# Surrogate-model predictions (not first-principles results)

[ML-r2SCAN+U+rVV10 shifted to the HSE06 gap] FeSeBr7 (P1): long-wavelength index of refraction = 2.2
[ML-r2SCAN+U shifted to the HSE06 gap] Na6NiCl8 (Fm-3m): long-wavelength index of refraction = 1.6